# Estimates from a network trained on simulations for known or invented materials

With ML-r²SCAN, we obtain for Cu₂Mg₃(PO₄)₃ [C2/c] a hole mass of 12.3 m_e.

Calculations on Cs2In6GeCCl12 [P-1] with ML-r2SCAN+rVV10 yield a hole mass of 3.8 m_e.

With ML-r²SCAN, we obtain for SrWO₄ [Cmcm] a hole mass of 2.58 m_e.

With ML-r2SCAN+U, we obtain for Mg2CrWO6 [P21/c] a hole mass of 2.93 m_e.

Calculations on Ag(H₅O₂)(PO₃)₄·H₂O [C2/c] with ML-r2SCAN+rVV10 yield a hole mass of 16.7 m_e.

With ML-r2SCAN+U, we obtain for CoAl2BO6 [Pnma] a hole mass of 5.7 m_e.

Calculations on NaLiHfSe₃ [P2₁/m] with ML-r2SCAN+rVV10 yield a hole mass of 0.79 m_e.

Calculations on Cr₂Sn₃SbF₁₅ [R32] with ML-r²SCAN yield a hole mass of 8.2 m_e.

Calculations on YSiO₂As [Cmcm] with ML-r²SCAN yield a hole mass of 0.54 m_e.

Calculations on Al₁₁Ga₁₁N₂O₃₀ [P1] with ML-r²SCAN yield a hole mass of 6.7 m_e.

With ML-r²SCAN, we obtain for CaReO₃ [C2] a hole mass of 3.6 m_e.

Calculations on CaLa2Mo3O9 [Cmcm] with ML-r2SCAN+U yield a hole mass of 3.7 m_e.

Calculations on Sr3LaScN4 [I-4] with ML-r²SCAN yield a hole mass of 1.92 m_e.

Calculations on ZnSnO3 [R-3] with ML-r²SCAN yield a hole mass of 3.09 m_e.

Calculations on Fr₂Na₄NbVS₈ [P-3m1] with ML-r2SCAN+rVV10 yield a hole mass of 1.83 m_e.

With ML-r2SCAN+rVV10, we obtain for NaTcBr₅ [C2/c] a hole mass of 3.4 m_e.

With ML-r2SCAN+U, we obtain for Ta₂VAgPbS₂O₁₄ [P-4] a hole mass of 11.1 m_e.

Calculations on C₁₆H₁₂N₈PdPtS₄ [C2/m] with ML-r2SCAN+rVV10 yield a hole mass of 4.7 m_e.

Calculations on TlBaPO₄ [Pnma] with ML-r²SCAN yield a hole mass of 2.11 m_e.

Calculations on Na2Tl3Fe10Se10 [P-1] with ML-HSE06 with spin–orbit coupling yield a hole mass of 4.2 m_e.

Calculations on Tl₂PdBrCl₃ [P1] with ML-r2SCAN+rVV10 yield a hole mass of 1.11 m_e.

With ML-r2SCAN+rVV10, we obtain for Cs₄BaH₆ [R-3c] a hole mass of 1.11 m_e.

With ML-HSE06 with spin-orbit coupling where it matters, averaged at 300 K, over all directions, we obtain for Ba₃SnS₄ [R3m] a mean hole mass in HSE06 of 0.69 mₑ.

Calculations on Rb₂GeTe₉WAu₂ [C2/m] with ML-r2SCAN+rVV10 yield a hole mass of 0.64 m_e.